Machine-learning estimates for possibly hypothetical materials:

gallium antimonide (100) covered by VPt$_3$ | ML-DFT (r2SCAN) | interface energy 0.15 J/m²